Estimated by a model fitted to DFT

{"compound": "4H-SiC", "space_group": "P63mc", "system": "complex of Cl substituting for C and Pd replacing a Si atom", "method": "estimated HSE06", "complex binding energy with E_F at mid-gap [eV]": 2.99}
{"compound": "monoclinic HfO2", "system": "Re on the Hf sublattice in the first coordination shell of Ti at a site normally held by Hf", "method": "ML-HSE06", "energy released by the reaction Re_Hf(+2) + Ti_Hf(0) → Re_Hf–Ti_Hf(+2) [eV]": 0.14}
{"compound": "zincite (ZnO)", "system": "beryllium at a zinc site paired with a tin atom occupying a zinc site", "method": "surrogate HSE06", "remark": "shallow levels aren't counted", "+2/+1 ionization level above the VBM [eV]": 2.31}
{"compound": "β-Ga2O3", "system": "In on Ga's site next to La on Ga's site", "method": "ML-estimated HSE06", "remark": "shallow levels aren't counted", "+1/0 ionization level above the VBM [eV]": 0.57}
{"compound": "bixbyite In2O3", "system": "Fe_In-Mg_In pair", "method": "ML-estimated HSE06", "binding energy (positive if they attract) (Fe_In(0) + Mg_In(0) → Fe_In–Mg_In(0)) [eV]": 0.44}
{"compound": "2H-MoS2", "space_group": "P63/mmc", "system": "Te at a site normally held by S and Se occupying one S site side by side", "method": "ML-predicted HSE06", "binding energy (positive if they attract) (between neutral defects) [eV]": -0.11}
{"compound": "Al2O3", "space_group": "R-3c", "system": "interstitial tellurium diffusion, corundum, charge +2", "method": "estimated HSE06", "migration barrier [eV]": 2.48}
{"compound": "β-Si3N4", "system": "nearest-neighbor pair of a Zr atom occupying a Si site and a Ti_Si substitution", "method": "surrogate HSE06", "charge-neutral pair binding energy [eV]": 0.09}
{"compound": "ZrO2", "space_group": "P21/c", "system": "I_O-V_O pair with charge +1, monoclinic", "method": "surrogate HSE06", "hopping barrier for long-range diffusion [eV]": 2.93}
{"compound": "wurtzite AlN", "system": "Sc_Al-Zr_Al complex", "method": "ML-HSE06", "remark": "shallow levels aren't counted", "position of the +1/0 level above the VBM [eV]": 4.26}
{"compound": "wurtzite BeO", "system": "interstitial Mo atoms with charge +2", "method": "ML-HSE06", "hopping barrier for long-range diffusion [eV]": 2.21}
{"compound": "anatase TiO2", "space_group": "I41/amd", "system": "nearest-neighbour pair of one Al atom in place of a host Ti atom and a single Co interstitial", "method": "surrogate HSE06", "remark": "shallow levels aren't counted", "ε(+3/+2) − E_V [eV]": 0.57}
{"compound": "tetragonal SrTiO3", "system": "substitutional Na on the Sr sublattice beside Mo substituting for Ti", "method": "ML-estimated HSE06", "defect-pair binding energy for Mo_Ti(+1) + Na_Sr(-1) → Mo_Ti–Na_Sr(0) [eV]": -0.02}
{"compound": "InGaZnO4", "space_group": "P2/m", "system": "complex of Mg at a Ga site and Si at a Ga site, an ordered alloy", "method": "ML-estimated HSE06", "E_B (neutral) [eV]": 3.08}
{"compound": "c-Si", "system": "nearest-neighbor pair of an extra, interstitial Cu atom and interstitial Cu", "method": "ML-predicted HSE06", "remark": "shallow levels aren't counted", "ε(+1/0) referenced to the valence band edge [eV]": 0.67}
{"compound": "MgO", "space_group": "Fm-3m", "system": "first-neighbour pair formed by Fe substituting for Mg and an empty O lattice site", "method": "ML-HSE06", "remark": "shallow levels aren't counted", "energy of the +3/+2 transition above the valence band top [eV]": 1.88}
{"compound": "wurtzite GaN", "system": "In on the Ga sublattice with a single Ga vacancy as its nearest neighbour", "method": "ML-HSE06", "binding energy (positive if they attract) (In_Ga(0) + v_Ga(-2) → In_Ga–v_Ga(-2)) [eV]": 0.12}
{"compound": "cubic GaAs", "system": "nearest-neighbour configuration of Ti substituting for Ga and Ta at a site normally held by Ga", "method": "ML-HSE06", "complex binding energy for total charge 0 [eV]": 0.2}
{"compound": "GaP", "space_group": "F-43m", "system": "Be in interstitial configuration in charge state +2, zinc-blende", "method": "ML-r2SCAN", "energy barrier for diffusion (excluding formation) [eV]": 0.79}
{"compound": "α-quartz SiO2", "space_group": "P3221", "system": "extra Cu atom between lattice sites as a nearest neighbour of Cu at a site normally held by Si", "method": "estimated HSE06", "Fermi-level-dependent binding energy at the valence band's top [eV]": 1.43}
{"compound": "Ge", "space_group": "Fd-3m", "system": "interstitial W diffusion, diamond-cubic, charge +3", "method": "estimated HSE06", "activation energy for migration [eV]": 1.5}